Crystal & Method & Schottky barrier height for electrons [eV] \\
\hline
Au(001)/LaScO$_{3}$(001) & ML-r2SCAN+rVV10 with HSE06 band edges & 3.17 \\
Pt3Sn(111) on Sr-ended SrZrO3(010) (orthorhombic perovskite structure) & ML-r2SCAN+rVV10 with HSE06 band edges & 2.41 \\
Pt$_{3}$Sn(111)/YF$_{3}$(010) & ML-r2SCAN+rVV10 with HSE06 band edges & 4.38 \\
Rh(001)/Li$_{2}$CO$_{3}$(001) & ML-r2SCAN+rVV10 with HSE06 band edges & 4.19 \\